These calculated values have been blurred a little, so none is exact

1. wurtzite GaN (P63mc), Cd on Ga's site next to Fe on Ga's site: approximate HSE06 hybrid DFT binding energy (positive if they attract) (Cd_Ga(-1) + Fe_Ga(0) → Cd_Ga–Fe_Ga(-1)) 0.04 eV
2. alpha-quartz SiO$_2$ (P3$_2$21, No. 154), N$_\text{O}$-Zr$_\text{Si}$ complex: approximate HSE06 hybrid DFT binding energy (positive if they attract) (N_O(-1) + Zr_Si(0) → N_O–Zr_Si(-1)) -0.1 eV
3. ordered Hf$_{0.5}$Zr$_{0.5}$O$_2$ (Pc, No. 7), Ga$_\text{Hf}$-Mg$_\text{Hf}$ complex, modeled as an ordered alloy: approximate HSE06 hybrid DFT binding energy (positive if they attract) (Ga_Hf(-1) + Mg_Hf(-2) → Ga_Hf–Mg_Hf(-3)) 0 eV
4. ferroelectric orthorhombic HfO$_2$, Al$_\text{Hf}$-N$_\text{O}$ complex: approximate HSE06 hybrid DFT binding energy (positive if they attract) (between neutral defects) 2.48 eV
5. A-type La$_2$O$_3$, Si$_\text{La}$-V$_\text{O}$ complex: approximate HSE06 hybrid DFT binding energy (positive if they attract) (Si_La(+1) + v_O(+1) → Si_La–v_O(+2)) 0.38 eV
6. Si, Al$_\text{Si}$-S$_\text{Si}$ complex: approximate HSE06 hybrid DFT binding energy (positive if they attract) (Fermi level at mid-gap) 1.87 eV
7. 4H-SiC (P6$_3$mc, No. 186), Mg$_\text{Si}$-S$_\text{C}$ complex: approximate HSE06 hybrid DFT binding energy (positive if they attract) (Mg_Si(-2) + S_C(+2) → Mg_Si–S_C(0)) 2.51 eV
8. alpha-SnO (P4/nmm), In on Sn's site next to In on Sn's site: approximate HSE06 hybrid DFT binding energy (positive if they attract) (In_Sn(-1) + In_Sn(-1) + h⁺ → In_Sn–In_Sn(-1)) 0.02 eV
9. ZnSe, Cl$_\text{Se}$-In$_\text{Zn}$ complex: approximate HSE06 hybrid DFT binding energy (positive if they attract) (Cl_Se(+1) + In_Zn(+1) + 2 e⁻ → Cl_Se–In_Zn(0)) 0.45 eV
10. monoclinic ZrO$_2$, Sr$_\text{Zr}$-Ta$_\text{Zr}$ complex: approximate HSE06 hybrid DFT (remark: the host may rearrange around Sr_Zr(0)) binding energy (positive if they attract) (between neutral defects) 3.73 eV
11. corundum (Al$_2$O$_3$), Ga$_\text{Al}$-N$_\text{O}$ complex: approximate HSE06 hybrid DFT (remark: Ga_Al–N_O(+4) may not be converged; N_O(+4) may not be converged) binding energy (positive if they attract) (Ga_Al(0) + N_O(+4) → Ga_Al–N_O(+4)) 0.22 eV
12. bixbyite In$_2$O$_3$ (Ia$\bar{3}$, No. 206), Hf$_\text{In}$-V$_\text{O}$ complex: approximate HSE06 hybrid DFT binding energy (positive if they attract) (Fermi level at mid-gap) -0.99 eV
13. zincblende Si$_{0.5}$Ge$_{0.5}$, Sn$_\text{Ge}$-O$_\text{i}$ complex, modeled as an ordered alloy: approximate HSE06 hybrid DFT (remark: Sn_Ge–O_i(0) can rearrange into a lower defect; Sn_Ge(0) can rearrange into a lower defect) binding energy (positive if they attract) (Fermi level at the valence band's top) -0.07 eV
14. CuAu-I ordered InGaAs2 (P-4m2), Be on Ga's site next to Si on Ga's site, an ordered alloy: approximate HSE06 hybrid DFT (remark: Be_Ga–Si_Ga(0) can rearrange into a lower defect) binding energy (positive if they attract) (between neutral defects) 1.09 eV
15. β-Si3N4 (P63/m), C on N's site next to interstitial H: approximate HSE06 hybrid DFT binding energy (positive if they attract) (C_N(-1) + H_i(+1) → C_N–H_i(0)) 1.74 eV
16. h-BN (P63/mmc), Be on B's site next to C on N's site: approximate HSE06 hybrid DFT binding energy (positive if they attract) (Be_B(-1) + C_N(-1) → Be_B–C_N(-2)) -2.27 eV